{"compound": "cubic hafnium oxide (111)/tetragonal zinc diphosphide (001)", "method": "ML-r2SCAN+rVV10", "remark": "this method failed a lab check", "work of separation W_sep [J/m^2]": 0.7}
{"compound": "Fm-3m LiF(100) on Ibam SiS2(100), fit 2", "method": "ML-r2SCAN+rVV10", "remark": "this method failed a lab check", "work of separation W_sep [J/m^2]": 0.2}